A fitted model's guesses (not calculations)

Ca5Si3 on diamond(001) was studied in ML-r²SCAN with HSE06 band edges (remark: this method failed a lab check), where its Schottky barrier to the conduction band equals 4.2 eV.
a film of TaIr$_3$ on AlAs(110) was studied in ML-r²SCAN with HSE06 band edges (remark: this method failed a lab check), where its Schottky barrier to the conduction band equals 0.8 eV.
a film of Sc$_3$CoC$_4$ on ZnTe(110) was studied in ML-r²SCAN with HSE06 band edges (remark: this method failed a lab check), where its Schottky barrier to the conduction band equals 0.7 eV.
Within ML-r²SCAN with HSE06 band edges, a film of Zr$_5$Pb$_3$ on SiGe(001) (remark: this method failed a lab check) is found to have a Schottky barrier to the conduction band of 0.5 eV.